Surrogate-model predictions

1. ZnSiN2(010) (Pna21) with a ZnAs(100) (Pbca) overlayer: ML-estimated r2SCAN+rVV10 W_sep 1.3 J/m2
2. I4/mcm CuAl2(110) on P-1 Fe3Al2Si3(001): ML-estimated r2SCAN+rVV10 (remark: this method failed a lab check: work of separation) W_sep 3.35 J/m2
3. P-3m1 Ag2F(10-10) on I4/m Ga2Te5(121): ML-estimated r2SCAN+rVV10 (remark: this method failed a lab check: work of separation) W_sep 0.99 J/m2
4. R-3c TeO3(0001) on R-3c NaNO3(0001): ML-estimated r2SCAN+rVV10 W_sep 0.64 J/m2
5. HfB12(100) (Fm-3m) with a LuMg(100) (Pm-3m) overlayer: ML-estimated r2SCAN+rVV10 W_sep 4.55 J/m2
6. Cu(100) (Fm-3m) with a Pd4S(110) (P-421c) overlayer: ML-estimated r2SCAN+rVV10 W_sep 3.44 J/m2
7. W2B(101) (I4/mcm) with an Y2BiO2(103) (I4/mmm) overlayer: ML-estimated r2SCAN+rVV10 W_sep 2.28 J/m2
8. Li3TaO4(001) (C2/c) with a CrN(100) (Fm-3m) overlayer: ML-estimated r2SCAN+rVV10 W_sep 3.03 J/m2
9. Co(0001) (P63/mmc) with a NbTe2(20-1) (C2/m) overlayer: ML-estimated r2SCAN+rVV10 W_sep 1.37 J/m2
10. Ti8C5(01-12) (R-3m) with a FeAl3Si2(001) (Pbcn) overlayer: ML-estimated r2SCAN+rVV10 W_sep 3.57 J/m2
11. Ru(10-10) (P63/mmc) with a TaAs(101) (I41md) overlayer: ML-estimated r2SCAN+rVV10 W_sep 4.33 J/m2
12. IrGe(011) (Pnma) with a PdSi(011) (Pnma) overlayer: ML-estimated r2SCAN+rVV10 W_sep 3.5 J/m2
13. InGaP2(100) (P-4m2) [zincblende (110)] with a NiS(02-21) (R3m) overlayer: ML-estimated r2SCAN+rVV10 (remark: this method failed a lab check: work of separation) W_sep 1.14 J/m2
14. ScNbO4(110) (P2/c) with a Pd(110) (Fm-3m) overlayer: ML-estimated r2SCAN+rVV10 (remark: this method failed a lab check: work of separation) W_sep 1.09 J/m2
15. TbMg(110) (Pm-3m) with a ZrB12(100) (Fm-3m) overlayer: ML-estimated r2SCAN+rVV10 W_sep 3.19 J/m2
16. NbP(001) (I41md) with a SrMg(110) (Pm-3m) overlayer: ML-estimated r2SCAN+rVV10 W_sep 2.38 J/m2
17. MgH2(100) (P42/mnm) with a Ti5Al2C3(0001) (R-3m) overlayer: ML-estimated r2SCAN+rVV10 (remark: this method failed a lab check: work of separation) W_sep 2.32 J/m2
18. Ti(0001) deposited on MoSi2(001): ML-estimated r2SCAN+rVV10 (remark: this method has passed no lab check, and failed one on pairs that react) W_sep 4.63 J/m2
19. Cu2HgSiTe4(001) (I-42m) with a MoSi2(001) (I4/mmm) overlayer: ML-estimated r2SCAN+rVV10 (remark: this method failed a lab check: work of separation) W_sep 1.16 J/m2
20. TiC(100) (Fm-3m) with a WB(001) (I41/amd) overlayer: ML-estimated r2SCAN+rVV10 W_sep 4.32 J/m2
21. LaZn5(11-21) (P6/mmm) with a Pt3Ge(101) (I4/mcm) overlayer: ML-estimated r2SCAN+rVV10 W_sep 3.42 J/m2
22. AgAlO2(10-10) (P63/mmc) with a Co2MnGe(110) (Fm-3m) overlayer: ML-estimated r2SCAN+rVV10 (remark: this method failed a lab check: work of separation) W_sep 1.49 J/m2
23. CdS(110) (F-43m) with an InS(101) (Pnnm) overlayer: ML-estimated r2SCAN+rVV10 W_sep 0.52 J/m2
24. Pnma TiB(101) on I41/amd YSi2(001): ML-estimated r2SCAN+rVV10 W_sep 3.31 J/m2